Calculated results with some random noise added

- zinc blende boron arsenide (F-43m, cubic), Ag_i diffusion, singly positive: approximate r2SCAN Em (3D) 1.34 eV
- ZrSiO4 (I41/amd), C migration by the interstitial mechanism, zircon-type, charge -2: approximate r2SCAN migration barrier along [1 0 0] 1.82 eV
- anatase titanium dioxide (I41/amd, tetragonal), vacancy-assisted diffusion of substitutional Ta on Ti sites, triply negative: approximate HSE06 (remark: The r2SCAN search in 96 sites also met a path whose top is at only about 2.3 eV) migration barrier along [1 0 0] 2.9 eV
- monoclinic zirconia (P21/c, monoclinic), Ni_i diffusion, net charge 0: approximate HSE06 energy barrier for migration within the (1 0 0) plane 1.73 eV
- orthorhombic yttrium fluoride (Pnma, orthorhombic), O_i diffusion, net charge 0: approximate r2SCAN Em (3D) 0.16 eV